Read every value below as a machine-learned estimate of what the stated method would give, not as a calculation or measurement. Some random noise has been added.

ML-predicted r2SCAN | NiAl(110)/rutile-type MgF2(100) with Mn at 0.21 monolayer coverage between film and substrate (remark: not checked against measurements) | relaxed work of separation (cost per unit area of detaching the film, with the impurity on the more favourable face) | 0.6 J/m2
Question: For a film of Nb(110) on ζ-Fe2N-type Mo2C(111) with Cl impurities at 7.1e14 cm⁻² at the interface (remark: this method has passed no lab check, and failed one on pairs that react), what is the relaxed work of separation (cost per unit area of detaching the film, with the impurity on the more favourable face) in ML-predicted r2SCAN+rVV10? Answer: 0.90 J/m².
Property: interfacial work of separation (both surfaces relaxed, impurity retained by the one that binds it more strongly); system: the W(110)-on-LaAlO3(10-14) (rhombohedral perovskite structure) interface carrying 9.9 atoms/nm² of Al (remark: not checked against measurements); ML-predicted r2SCAN value: 1.55 J/m².
The table lists the ML-predicted r2SCAN film-substrate work of separation (including relaxation, with the impurity remaining on the surface where it is more stable) for the W(110)/orthorhombic perovskite-type CaZrO3(001) interface with a sheet density of 8.7e14 F atoms per cm² (remark: not checked against measurements) as 1.5 J/m2.
In the ML-predicted r2SCAN+rVV10 description of the Mo(110)/HfO2(100) (polar orthorhombic hafnia structure) boundary decorated with a sheet density of 1.2e15 F atoms per cm² (remark: this method failed a lab check: a work of adhesion's change between two substrates), the relaxed work of separation is 1.3 J/m².
Note on the TiN(001)-on-B-ended aluminium diboride-type MgB2(0001) interface carrying 2.0e14 atoms/cm² of N (remark: not checked against measurements): impurity-modified work of separation with ML-predicted r2SCAN is about 1.1 J/m².
The ML-predicted r2SCAN+rVV10 prediction for the interfacial work of separation (both surfaces relaxed, impurity retained by the one that binds it more strongly) of an interface holding 1.4e15 Ti atoms per square centimetre between Pd(111) and BeAl2O4(100) (olivine structure) (remark: this method failed a lab check: a work of adhesion's change between two substrates) is 3.2 J/m².
Q: What is the ML-predicted r2SCAN relaxed adhesion energy (work per area to split the interface, minimized over which surface keeps the impurity) for Sr(111)/TaN-ended ε-Fe2N-type Ta2N(-12-11) with B at a dose of 4.9e14 cm^-2 between film and substrate (remark: not checked against measurements)? A: about 2.44 J/m².
The work of separation for the Rh(001)/β-silicon nitride-type Si3N4(0001) stack with 1.0e15 C atoms per square centimetre between the layers (remark: not checked against measurements), according to ML-predicted r2SCAN, is 2.8 J/m2.
For the separation energy per unit area (after relaxation, impurity kept on the side that minimizes the energy) for Sn(100) on NbC(001) (rock salt structure) with F at an areal density of 4.5 nm^-2 where the two meet (remark: not checked against measurements), the ML-predicted r2SCAN value is 0.2 J/m2.
